Q: What does ML-r²SCAN+rVV10 give for a (001)-oriented surface of B6HfTi2 (C2/m, monoclinic)?
A: The surface formation energy is 3.70 J/m².

Q: What does ML-r²SCAN+rVV10 give for Pna21 MgGeN2(010) on I4/mmm Sr2TiO4(001), fit 2 (remark: this method failed a lab check)?
A: The work of separation is 1.68 J/m².

Task: estimate the ML-HSE06 hybrid DFT result for a (110)-oriented surface of LaN2PaSe (I4mm, tetragonal) (from the bulk band edges).
Answer: E_vac − E_VBM 4.88 eV

Task: estimate the ML-r²SCAN with HSE06's shift result for amorphous Se25Te75 (remark: a learned potential made the glass; this method failed a lab check).
Answer: predicted Tauc gap 0.57 eV

Task: estimate the ML-r²SCAN with HSE06 band edges result for Ni2Si on SiGe(110) (remark: this method failed a lab check).
Answer: electron barrier height 0.64 eV

Task: estimate the ML-r²SCAN+rVV10 result for Al2HgMg3O5S2 (Fmmm, orthorhombic).
Answer: average LTC at 300 K excluding isotope scattering, from r2SCAN Boltzmann transport calculations 5.9 W/m·K

Task: estimate the ML-r²SCAN and r²SCAN+rVV10 result for Ba4F6O (P6_3mc, hexagonal).
Answer: static k value 8.1

Q: What does ML-HSE06 with spin–orbit coupling give for the junction between GaSb and ZnS1−xTex (x = 0.9375) on InAs0.75Sb0.25(001) (remark: this method failed a lab check)?
A: The VBO (GaSb relative to ZnS0.0625Te0.9375) is 0.71 eV.

Task: estimate the ML-r2SCAN meta-GGA result for a (110)-oriented surface of Cd3Hg3S7Te11 (I2_12_12_1, orthorhombic).
Answer: E_vac − E_VBM 5.44 eV

Task: estimate the ML-r2SCAN meta-GGA result for Br2Cu2O5Te2 (P-4, tetragonal) (remark: without LO-TO splitting).
Answer: highest Γ-point phonon frequency 756 cm^-1

Q: What does ML-HSE06 hybrid DFT give for CsHgGaTe3 (P-3)?
A: The high-frequency relative permittivity is 6.66.

Task: estimate the ML-r²SCAN with HSE06 band edges result for YGa6 on ZnS(110) (remark: this method failed a lab check).
Answer: electron barrier height 1.11 eV